Machine-learning estimates, not calculations

ML-estimated HSE06 gives Sr substituting for Hf and substitutional Li on the Zr site on neighbouring sites in HfZrO4 [Pc] (an ordered alloy) a neutral-state association energy of 1.65 eV.